About these data: all values are estimated by a machine-learned model of the named method and are neither calculated nor measured. Some random noise has been added.

Evaluating the interfacial dopant segregation energy for Hf on Ge(001) with Te at a site normally held by Ge at the interface (remark: an idealized interface) with ML-predicted r2SCAN gives -2.0 eV.
In ML-predicted r2SCAN, the best-site segregation energy associated with the Cl_i defect where Mo3Si meets Ge(110) (remark: an idealized interface) is -2.9 eV.
The ML-predicted r2SCAN best-site segregation energy (interface minus semiconductor interior) for the Ta interstitial at the boundary between Ge(001) and a film of GdSi2 (remark: an idealized interface) is about -3.6 eV.
For the C interstitial at the TiIr/Si(110) interface (remark: an idealized interface), we find the ML-predicted r2SCAN interface segregation energy (lowest-energy interface site minus semiconductor bulk site) to be about -2.8 eV.
Result for a single Fe interstitial at the SiGe(110) face beneath a layer of TaSi2 (remark: an idealized interface), ML-predicted r2SCAN level, interfacial segregation energy (energy at the preferred interface site, taking the semiconductor interior as zero): -3.0 eV.
ML-predicted r2SCAN segregation energy per atom (most stable interface position minus a position inside the semiconductor) for interstitial Ru placed at the Ir2Si-on-SiGe(001) interface (remark: an idealized interface): about -1.8 eV.
The ML-predicted r2SCAN result for the minimum segregation energy (interface minus semiconductor interior, at the most favourable site) of a substitutional Al atom at the Ge(110) face beneath a layer of NbSi2 (CrSi2 type) (remark: an idealized interface) is -0.4 eV.
For reference, the ML-predicted r2SCAN segregation energy (minimum dopant energy over interface sites minus its energy within the semiconductor) for the Al interstitial where CaGe meets Si(001) (remark: an idealized interface) is -1.3 eV.
The ML-predicted r2SCAN data give the interface segregation energy (lowest-energy interface site minus semiconductor bulk site) for the Sc interstitial in the interfacial region of Sc (hcp)/SiGe(110) (remark: an idealized interface) as -2.5 eV.
Question: For the Zr_i defect at the interface between TiSi2 and Ge(001) (remark: an idealized interface), what is the segregation energy (energy change on moving the dopant from inside the semiconductor to its most stable interface site) in ML-predicted r2SCAN? Answer: -3.5 eV.
When one H atom in an interstitial position at the boundary between SiGe(110) and a film of V3Ge (remark: an idealized interface) is treated with ML-predicted r2SCAN, the segregation energy (minimum dopant energy over interface sites minus its energy within the semiconductor) is -1.6 eV.
Q: What is the ML-predicted r2SCAN segregation energy (dopant energy at the best interface site minus that inside the semiconductor) for Ge at a site normally held by Si where Nb3Pt (relaxed from COD 1538015) meets Si(001) (remark: an idealized interface)? A: about -0.2 eV.
With the ML-predicted r2SCAN functional, the segregation energy per dopant atom for the Zn interstitial sitting between the Rh2Si film and the Si(111) surface (remark: an idealized interface) works out to -3.1 eV.
The table lists the ML-predicted r2SCAN interface segregation energy for the Bi/Si(001) heterointerface hosting an interstitial H atom (remark: an idealized interface) as about -0.6 eV.
For the segregation energy for a substitutional Si atom at the interface of LaSi on Ge(110) (remark: an idealized interface), the ML-predicted r2SCAN value is 0.3 eV.
Property: interface segregation energy (lowest-energy interface site minus semiconductor bulk site); system: interstitial Hf at the interface that Ge(110) forms with ErSi (remark: an idealized interface); ML-predicted r2SCAN value: about -2.53 eV.
